Surrogate-model predictions

When the 1NN complex of substitutional S on the O site with Te substituting for O in alpha-quartz SiO2 [P3221] is calculated with ML-HSE06 (remark: shallow levels aren't counted), the +3/+2 thermodynamic level (from VBM) is 0.08 eV. We ran ML-estimated HSE06 on a nearest-neighbor pair of a vacant Ti site and Ge on the Ti site in rutile TiO2 and found that its fixed-charge binding energy (q = 0) is 0.09 eV. We ran ML-predicted HSE06 on one Ca atom in place of a host Be atom in the first coordination shell of Zn occupying one Be site in wurtzite BeO [P63mc] (remark: shallow levels aren't counted) and found that its energy of the +2/+1 transition above the valence band top is 0.04 eV. We ran ML-estimated HSE06 on Ge on Ga's site next to interstitial Li in wurtzite GaN (remark: shallow levels aren't counted) and found that its transition level below conduction band (+2/0) is 0.01 eV. We ran estimated HSE06 on a complex of a single F atom replacing Si and the Li interstitial at nearest-neighbour separation in 4H-SiC and found that its pair binding energy at total charge -1 is 3.12 eV. When As at a site normally held by Te paired with one Mg atom in place of a host Zn atom at nearest-neighbour distance in zinc-blende ZnTe is calculated with estimated HSE06 (remark: shallow levels aren't counted), the energy of the 0/-1 transition below the conduction band bottom is 2.07 eV. When a vacancy of B next to interstitial Ni in cubic BN is calculated with estimated HSE06, the Fermi-level-dependent binding energy at mid-gap is 6.01 eV. When the O_i defect paired with one La atom in place of a host In atom at nearest-neighbour distance in bixbyite In2O3 is calculated with ML-HSE06, the complex binding energy with E_F at the conduction band's bottom is 0.63 eV.